Surrogate-model predictions

{"formula": "Ccce AuSn4(001) on I-42d CdGeAs2(101)", "xc": "estimated r2SCAN+rVV10", "remark": "this method failed a lab check: work of separation", "work of separation [J/m^2]": 0.7}
{"formula": "R-3m SmSI (0001) grown on Pnma BeAl2O4 (100)", "xc": "estimated r2SCAN+rVV10", "work of separation [J/m^2]": 0.4}
{"formula": "I4/mmm WSi2(110) on P-3m1 AgScSe2(0001)", "xc": "estimated r2SCAN+rVV10", "remark": "this method failed a lab check: work of separation", "work of separation [J/m^2]": 1.4}
{"formula": "P-3m1 TiSe2(0001) on P6/mmm SrPd5(11-21)", "xc": "estimated r2SCAN+rVV10", "work of separation [J/m^2]": 1.5}